Machine-learning estimates, not calculations

CdTe [F-43m], Hf migration by the interstitial mechanism, zinc-blende, charge +2 | surrogate r2SCAN | migration barrier: 1.3 eV
ZnS [F-43m], interstitially diffusing Pd carrying total charge +1, zinc-blende | ML-estimated r2SCAN | migration barrier: 0.34 eV
SnO2, S in interstitial configuration [+4], rutile | ML-estimated r2SCAN | activation energy for migration: 1.49 eV
Y2O3, substitutional Li on the Y sublattice diffusing with a Y vacancy with charge -5, bixbyite | estimated HSE06 | migration enthalpy: 1.9 eV
SiC, substitutional As on the C sublattice diffusing with a C vacancy [+1], 3C | ML-estimated r2SCAN | activation energy for migration: 5.7 eV
AlN, Ga_N + V_N complex carrying total charge -1, wurtzite | estimated HSE06 | migration enthalpy: 4.67 eV
Si3N4 [P63/m], Ta_int in charge state 0, β-phase | ML-r2SCAN | migration energy: 1.12 eV
InP [F-43m], Hf_int carrying total charge +1, zinc-blende | surrogate HSE06 | energy barrier for diffusion (excluding formation): 1.76 eV
Al2O3, interstitially diffusing Ni, q = +1, θ-phase | ML-predicted r2SCAN | energy barrier for diffusion (excluding formation): 0.17 eV
TiO2 [P42/mnm], Co on interstitial sites [0], rutile | ML-predicted HSE06 | migration energy: 0.46 eV
ZnO [P63mc], Te migration by the interstitial mechanism, wurtzite, charge +2 | ML-predicted HSE06 | rate-limiting migration barrier: 0.82 eV
CaF2 [Fm-3m], As_int carrying total charge +5, fluorite-type | ML-HSE06 | activation energy for migration: 2.6 eV
Ir [Fm-3m], F atom at an interstitial site, fcc | surrogate r2SCAN | rate-limiting migration barrier: 1.35 eV
SrTiO3 [I4/mcm], Lu migration by the interstitial mechanism, tetragonal, charge +3 | ML-predicted HSE06 | kinetic barrier to long-range diffusion: 2.09 eV
fcc Au, Cu_Au bound to a nearest-neighbour Au vacancy | surrogate r2SCAN | migration barrier: 0.58 eV
YOF [R-3m], interstitial argon diffusion, rhombohedral, charge 0 | surrogate r2SCAN | activation energy for migration: 1.27 eV
Y3Al5O12, Te substituting O and migrating via a O vacancy with charge 0, garnet | estimated HSE06 | energy barrier for diffusion (excluding formation): 4.1 eV
wurtzite BeO, -1 state of substitutional Ga on the Be sublattice diffusing with a Be vacancy | surrogate r2SCAN | migration energy: 2.05 eV
GaSb, Ga-site Ge with an adjacent Ga vacancy in charge state +2, zinc-blende | surrogate HSE06 | hopping barrier for long-range diffusion: 2 eV
Si [Fd-3m], Ti migration by the interstitial mechanism, diamond-cubic, charge +2 | ML-r2SCAN | migration barrier: 1.48 eV
rock-salt MgO, diffusing P interstitials with charge +5 | ML-estimated r2SCAN | migration barrier: 3.2 eV
AlAs, Au in interstitial configuration, q = +1, zinc-blende | ML-predicted HSE06 | migration enthalpy: 0.42 eV
LiTaO3, interstitial N atom [-1], rhombohedral | ML-estimated HSE06 | kinetic barrier to long-range diffusion: 1.04 eV
bulk 2H-WS2, mobile interstitial Sn in charge state +2 | ML-r2SCAN | migration barrier: 1.44 eV
ZrO2 [P21/c], interstitial I diffusion, monoclinic, charge -1 | ML-estimated HSE06 | migration barrier: 1.7 eV
ZrSiO4, diffusing As interstitials carrying total charge +3, zircon-type | ML-HSE06 | migration energy: 1.32 eV
Ga2O3, N on interstitial sites with charge +5, β-phase | ML-predicted r2SCAN | migration barrier: 1.62 eV
zinc-blende GaAs, 0 state of W interstitial | ML-predicted HSE06 | migration barrier: 1.48 eV
ZnSe [F-43m], migration of interstitial P, zinc-blende, charge +1 | surrogate r2SCAN | rate-limiting migration barrier: 0.72 eV
BAs [F-43m], Ca_i(+2), zinc-blende | estimated HSE06 | activation energy for migration: 2.07 eV
zinc-blende ZnTe, Cr(i) with charge +1 | ML-predicted r2SCAN | kinetic barrier to long-range diffusion: 0.53 eV
In0.5Ga0.5As, with In and Ga in alternate (001) planes (the real alloy is mostly random), diffusing Ru interstitials in charge state 0 | estimated HSE06 | energy barrier for diffusion (excluding formation): 0.65 eV